Machine-learning estimates for known or invented materials (not first-principles results):

We ran ML-HSE06 on tin at the magnesium position in Mg₂Si (space group Fm3̄m, cubic) (remark: further charges may be stable) and found that its ε(+1/0) − E_v is 0.5 eV.
When zinc at the arsenic position in PtSi₃As₂ (space group P1, triclinic) is calculated with ML-DD-RSH-CAM (remark: further charges may be stable), the ε(+1/0) − E_v is 0.0 eV.
We ran ML-HSE06 on Sc on Bi's site in CaBiScSe4 (space group P2/m) (remark: further charges may be stable) and found that its ε(+1/0) − E_v is 0.0 eV.
When a germanium antisite on the hafnium site in HfGeO₄ (space group Cmmm, orthorhombic) is calculated with ML-DD-RSH-CAM (remark: further charges may be stable), the ε(+1/0) − E_v is 1.1 eV.
We ran ML-HSE06 on O on F's site in ZnPtF6 (space group R-3) (remark: further charges may be stable) and found that its ε(+1/0) − E_v is 0.5 eV.
We ran ML-r²SCAN+rVV10 with HSE06 band edges on the germanium vacancy in Ag₂MgGeO₄ (space group I4̄2m, tetragonal) (remark: further charges may be stable) and found that its ε(+1/0) − E_v is 0.8 eV.
When aluminum at the zinc position in Zn₄V₂O₉ (space group P2₁, monoclinic) is calculated with ML-r²SCAN with HSE06 band edges (remark: further charges may be stable), the ε(+1/0) − E_v is 3.0 eV.
When bismuth at the tellurium position in Ge(TeO₃)₂ (space group P2₁/c, monoclinic) is calculated with ML-DD-RSH-CAM (remark: further charges may be stable), the ε(+1/0) − E_v is 1.9 eV.
We ran ML-HSE06 on phosphorus at the nitrogen position in CaMg₃SiN₄ (space group I4₁/a, tetragonal) (remark: further charges may be stable) and found that its ε(+1/0) − E_v is 0.9 eV.
When substitutional oxygen in N (space group Fd3̄m, cubic) is calculated with ML-HSE06 (remark: further charges may be stable), the ε(+1/0) − E_v is 2.6 eV.
We ran ML-HSE06 on a sulfur self-interstitial in NaY₃SiS₇ (space group P6₃, hexagonal) (remark: further charges may be stable) and found that its ε(+1/0) − E_v is 0.7 eV.
We ran ML-HSE06 on W on Nb's site in LuNbO4 (space group I41/a) (remark: further charges may be stable) and found that its ε(+1/0) − E_v is 3.9 eV.
We ran ML-r²SCAN+rVV10 with HSE06 band edges on fluorine at the selenium position in La₁₀Se₁₉ (space group P4₂/n, tetragonal) (remark: further charges may be stable) and found that its ε(+1/0) − E_v is 1.0 eV.
We ran ML-HSE06 on gallium at the aluminum position in AlN (space group P6₃mc, hexagonal) (remark: further charges may be stable) and found that its ε(+1/0) − E_v is 0.0 eV.
We ran ML-HSE06 on interstitial P in Li4RaP2 (space group R-3m) (remark: further charges may be stable) and found that its ε(+1/0) − E_v is 0.6 eV.
We ran ML-r²SCAN+rVV10 with HSE06 band edges on silicon at the gallium position in Ag₂Ga₂Te₃S (space group C2, monoclinic) (remark: further charges may be stable) and found that its ε(+1/0) − E_v is 1.4 eV.
We ran ML-HSE06 on Sm on Au's site in Sm3Au3Sb4 (space group I-43d) (remark: further charges may be stable; 4f levels left out) and found that its ε(+1/0) − E_v is 0.8 eV.
We ran ML-r²SCAN with HSE06 band edges on yttrium at the sodium position in Na₆CdCl₈ (space group Fm3̄m, cubic) (remark: further charges may be stable) and found that its ε(+1/0) − E_v is 4.3 eV.
When lanthanum at the calcium position in CaPdP₂O₇ (space group Imma, orthorhombic) is calculated with ML-DD-RSH-CAM (remark: further charges may be stable), the ε(+1/0) − E_v is 3.4 eV.
When fluorine at the selenium position in BiAgSe₂ (space group Pnma, orthorhombic) is calculated with ML-HSE06 (remark: further charges may be stable), the ε(+1/0) − E_v is 1.3 eV.
We ran ML-r²SCAN with HSE06 band edges on interstitial Hf in Sb4Hf3O12 (space group P1) (remark: further charges may be stable) and found that its ε(+1/0) − E_v is 2.9 eV.
We ran ML-HSE06 on magnesium at the gallium position in GaAl₃N₄ (space group Pm, monoclinic) (remark: further charges may be stable) and found that its ε(+1/0) − E_v is 0.1 eV.
We ran ML-r²SCAN with HSE06 band edges on Y on Bi's site in Bi2O2BrCl (space group P4mm) (remark: further charges may be stable) and found that its ε(+1/0) − E_v is 0.4 eV.
We ran ML-r²SCAN with HSE06 band edges on Se on As's site in Cd3(AsO4)2 (space group P21/c) (remark: further charges may be stable) and found that its ε(+1/0) − E_v is 3.5 eV.